These calculated values have been blurred a little, so none is exact.

The table lists the approximate r²SCAN+rVV10 with HSE06 band edges hole barrier from the lower sheet into the upper for monolayer ZnPS3 stacked on monolayer SnSb2Te4 (remark: this method failed a lab check: barrier for holes) as about 1.98 eV.
The hole barrier from the lower sheet into the upper obtained with approximate r²SCAN+rVV10 with HSE06 band edges for monolayer HgI2 stacked on monolayer MoS2 (remark: this method failed a lab check: barrier for holes) is about 0.27 eV.
Modelling monolayer PtSSe stacked on monolayer PbFI (remark: this method failed a lab check: barrier for holes) with approximate r²SCAN+rVV10 with HSE06 band edges, one finds that the hole barrier from the lower sheet into the upper is -0.93 eV.
Note that the approximate r²SCAN+rVV10 with HSE06 band edges hole barrier from the lower sheet into the upper for monolayer MgCl2 stacked on monolayer WSi2N4 (remark: this method failed a lab check: barrier for holes) is 3.3 eV.
The entry for BiOCl on Mg(OH)2 (remark: unreliable, as it has next to no gap; this method failed a lab check: barrier for holes) records the approximate r²SCAN+rVV10 with HSE06 band edges hole barrier from the lower sheet into the upper as about 2.48 eV.
Property: hole barrier from the lower sheet into the upper; system: InSe on HfNBr (remark: this method failed a lab check: barrier for holes); approximate r²SCAN+rVV10 with HSE06 band edges value: about -1.13 eV.
Entry for monolayer SiH stacked on monolayer SnSe2 (remark: unreliable, as it has next to no gap; this method failed a lab check: barrier for holes): approximate r²SCAN+rVV10 with HSE06 band edges hole barrier from the lower sheet into the upper = -1.5 eV.
Based on approximate r²SCAN+rVV10 with HSE06 band edges, the hole barrier from the lower sheet into the upper for monolayer PtTe2 stacked on monolayer MoxW1−xS2 (x = 0.75) (remark: this method failed a lab check: barrier for holes) is estimated at -1.58 eV.
System: monolayer PdS2 stacked on monolayer WSe2 (remark: this method failed a lab check: barrier for holes); functional: approximate r²SCAN+rVV10 with HSE06 band edges; hole barrier from the lower sheet into the upper: 0.99 eV.
The approximate r²SCAN+rVV10 with HSE06 band edges number for the hole barrier from the lower sheet into the upper of monolayer GaSe stacked on monolayer MoxW1−xSe2 (x = 0.5) (remark: this method failed a lab check: barrier for holes) is 1.1 eV.
The approximate r²SCAN+rVV10 with HSE06 band edges result for the hole barrier from the lower sheet into the upper of monolayer YOBr stacked on monolayer MoSi2N4 (remark: this method failed a lab check: barrier for holes) is about 1.77 eV.
[approximate r²SCAN+rVV10 with HSE06 band edges] The hole barrier from the lower sheet into the upper for monolayer GaSe stacked on monolayer CdPSe3 (remark: this method failed a lab check: barrier for holes) is 0.3 eV.
In this work, the hole barrier from the lower sheet into the upper for monolayer MoxW1−xTe2 (x = 0.25) stacked on monolayer Bi2Se3 (remark: unreliable, as it has next to no gap; this method failed a lab check: barrier for holes) at the approximate r²SCAN+rVV10 with HSE06 band edges level is about -1.42 eV.
The approximate r²SCAN+rVV10 with HSE06 band edges hole barrier from the lower sheet into the upper for monolayer MoxW1−xSe2 (x = 0.5) stacked on monolayer HfSe2 (remark: this method failed a lab check: barrier for holes) is about -0.54 eV.
Entry for monolayer AlOCl stacked on monolayer Ca(OH)2 (remark: this method failed a lab check: barrier for holes): approximate r²SCAN+rVV10 with HSE06 band edges hole barrier from the lower sheet into the upper = 3.07 eV.
The predicted hole barrier from the lower sheet into the upper for monolayer In2Se3-tet stacked on monolayer GaGeTe (remark: this method failed a lab check: barrier for holes), using approximate r²SCAN+rVV10 with HSE06 band edges, is 0.3 eV.
Method: approximate r²SCAN+rVV10 with HSE06 band edges; property: hole barrier from the lower sheet into the upper; structure: monolayer HfSe3 stacked on monolayer PtO2 (remark: this method failed a lab check: barrier for holes); value: about -2.44 eV.
Based on approximate r²SCAN+rVV10 with HSE06 band edges, the hole barrier from the lower sheet into the upper for Mo0.5W0.5Se2 on WSe2 (remark: this method failed a lab check: barrier for holes) is estimated at 0.6 eV.
